Output of a DFT surrogate for known or invented materials (not first-principles results)

At the ML-r2SCAN level, Hf4ZnGa5 (P4/m) shows a plasma frequency of 3.8 eV.

At the ML-RPBE level, Cs2NiRh29S4(001) surface (P1) shows an adsorption energy of N by RPBE of 1.5 eV.

At the ML-r²SCAN+rVV10 level, CdZn3Se4 (Amm2) shows a mean electron effective mass of 0.13 electron masses.

According to ML-HSE06, Ra3CaTa2CO11 (R-3m) has an estimated band gap of 5.0 eV.

According to ML-r²SCAN+U and HSE06, MgFeCl5 (C2/c) has a static dielectric constant of 6.3.

At the ML model of a dielectric-dependent hybrid + SOC level, the interface of LaAl0.25Y0.75O3 with Ba0.5Sr0.5Zr0.25Ti0.75O3, (001) orientation, at the in-plane lattice constant of La0.5Y0.5ScO3 (remark: this method failed a lab check) shows an electron barrier from the first layer into the second of -3.1 eV.

At the ML-r²SCAN+rVV10 with HSE06 band edges level, R-3m CuGaO2(01-12) on Pnnm In4Se3(010) shows a valence offset (film less substrate) of -1.0 eV.

At the ML-r²SCAN+rVV10 on a learned potential's paths level, Te migration by the interstitial mechanism in Cu2Te (R3) (charge: 2, path: the easiest) shows a migration barrier of 0.2 eV.

At the ML-r²SCAN+rVV10 level, the (10-1) surface of As4Cl3F (Pm) shows a surface energy of 0.1 J/m².

According to ML-r²SCAN+rVV10 with HSE06 band edges, YAG (110) on lanthanum lutetium oxide (001) has a valence offset (film less substrate) of -0.9 eV.

According to ML-r²SCAN+rVV10 with HSE06 band edges, SrAgP (10-10) on iron diarsenide (010) has a valence offset (film less substrate) of 0.9 eV.

At the ML-HSE06 level, Tl5Y3O12 (P-3m1) shows an estimated band gap of 1.5 eV.

At the ML-r2SCAN level, Y19AgAs6Se20 (P-3m1) shows a shear modulus of 30 GPa.

At the ML-r2SCAN level, Nb2Co2AlSb (I-42d) shows a static dielectric constant of 34.

According to ML-r2SCAN, a Sr3Ir electrode on amorphous alumina, with 2 interfacial O atoms per nm² (remark: a learned potential made the glass; this method failed a lab check) has an effective work function of 3.1 eV.

At the ML-r2SCAN level, Sc8Ti7N14 (R-3m) shows an estimated band gap of 0.0 eV.

According to ML-r2SCAN, amorphous SiO2/HfO2 with an oxide layer of 50% Gd and 50% Sr (remark: a learned potential made the glass; this method failed a lab check; the HfO2 is largely crystalline) has a threshold shift of -0.86 V.

According to ML-r2SCAN, amorphous B-Al-Na-O (cation ratio B:Al:Na = 71:17:12) (remark: a learned potential made the glass) has a static dielectric constant of 4.7.

According to ML-r²SCAN with hybrid band edges, amorphous Al0.8Lu0.2O1.5 on 4H-SiC (remark: a learned potential made the glass; this method failed a lab check) has an electron barrier of 0.9 eV.

According to ML-r²SCAN+rVV10, TbThAs2Se6 (Pnc2) has a shear modulus of 24 GPa.

At the ML model of a learned potential level, amorphous germanium-silicon-tellurium (9 at.% Ge, 6 at.% Si and 85 at.% Te) shows a density of 5.4 g/cm³.

According to ML-HSE06, AlWO4 (C2/m) has an estimated band gap of 2.0 eV.

According to ML-PBEsol, AlIr3 (Pm-3m) has a resistivity at 300 K of 26 μΩ cm.

According to ML-r2SCAN, IrSn on Si(110) has an interface energy of -0.2 J/m².

At the ML-r2SCAN level, the a-SiO2/a-HfO2 interface with BeO_x interlayer (Be dose 10.9×10¹⁴ cm⁻²) (remark: a learned potential made the glass; this method failed a lab check; the HfO2 is largely crystalline) shows a threshold shift of 0.05 V.

According to ML-r2SCAN, CaRhPdSi(151) surface (Cmcm) has a work function of 3.8 eV.

According to ML-r2SCAN, the (10-11) surface of YCo3 (P63/mmc) has a surface energy of 1.8 J/m².

At the ML-r2SCAN level, the (010) surface of CuIn3S5 (P1) shows a surface energy of 0.5 J/m².

According to ML-r2SCAN, a crystalline VRe electrode on amorphous zirconia (remark: a learned potential made the glass; this method failed a lab check) has an effective work function of 4.0 eV.

At the ML-HSE06 level, amorphous Ta-doped SiO2 (4 cation % Ta) (remark: a learned potential made the glass) shows an estimated gap with tail states of 6.2 eV.

At the ML-r2SCAN level, BaGeGa2O6 (Imm2) shows a formation energy of -2.3 eV per atom.

At the ML-r2SCAN level, GdZnGa3 (Pm-3m) shows a resistivity at 300 K of 27 μΩ cm.